ML-r2SCAN meta-GGA gives orthorhombic ScCo2Ga3 (Cmcm) (remark: without LO-TO splitting) a highest phonon wavenumber at q = 0 (without LO–TO splitting) of 300 cm-1. ML-r2SCAN meta-GGA predicts that tetragonal (ClF6)(BF4) (P4/n) (remark: without LO-TO splitting) has a highest phonon wavenumber at q = 0 (without LO–TO splitting) of 1178 cm-1. ML-r2SCAN meta-GGA predicts that monoclinic AgHgPS4 (Pc) (remark: without LO-TO splitting) has a highest phonon wavenumber at q = 0 (without LO–TO splitting) of 541 cm-1. ML-r²SCAN+U predicts that BaCdP2O8 (P21/c) (remark: without LO-TO splitting) has a highest phonon wavenumber at q = 0 (without LO–TO splitting) of 1218 cm-1. ML-r2SCAN meta-GGA predicts that tetragonal Au6TaVSe8 (P-4m2) (remark: without LO-TO splitting) has a highest phonon wavenumber at q = 0 (without LO–TO splitting) of 305 cm-1. ML-r2SCAN meta-GGA gives cubic AgScCr4Se8 (F-43m) (remark: without LO-TO splitting) a highest phonon wavenumber at q = 0 (without LO–TO splitting) of 295 cm-1. ML-r2SCAN meta-GGA gives triclinic Ca3C3Se (P1) (remark: without LO-TO splitting) a highest phonon wavenumber at q = 0 (without LO–TO splitting) of 1685 cm-1. ML-r2SCAN meta-GGA gives tetragonal Ca2HfZrN4 (I-4m2) (remark: without LO-TO splitting) a highest phonon wavenumber at q = 0 (without LO–TO splitting) of 589 cm-1. ML-r2SCAN meta-GGA gives Tl2(SeO4)3 (R-3) (remark: without LO-TO splitting) a highest phonon wavenumber at q = 0 (without LO–TO splitting) of 961 cm-1. ML-r²SCAN+U gives trigonal Mg4NiMn3O8 (P3_1) (remark: without LO-TO splitting) a highest phonon wavenumber at q = 0 (without LO–TO splitting) of 582 cm-1. ML-r2SCAN meta-GGA predicts that tetragonal Ta8Zn (I4/mmm) (remark: without LO-TO splitting) has a highest phonon wavenumber at q = 0 (without LO–TO splitting) of 190 cm-1. ML-r2SCAN meta-GGA gives orthorhombic SrScPO (Pmc2_1) (remark: without LO-TO splitting) a highest phonon wavenumber at q = 0 (without LO–TO splitting) of 575 cm-1. ML-r2SCAN meta-GGA gives triclinic Ca2B8O13(OH)2 (P-1) (remark: without LO-TO splitting) a highest phonon wavenumber at q = 0 (without LO–TO splitting) of 3532 cm-1. ML-r²SCANh predicts that trigonal MgZn3Se4 (P312) (remark: without LO-TO splitting) has a highest phonon wavenumber at q = 0 (without LO–TO splitting) of 313 cm-1. ML-r2SCAN meta-GGA predicts that HgVO3 (Pbcm) (remark: without LO-TO splitting) has a highest phonon wavenumber at q = 0 (without LO–TO splitting) of 985 cm-1. ML-r2SCAN meta-GGA predicts that rhombohedral KMgCl3 (R-3) (remark: without LO-TO splitting) has a highest phonon wavenumber at q = 0 (without LO–TO splitting) of 313 cm-1.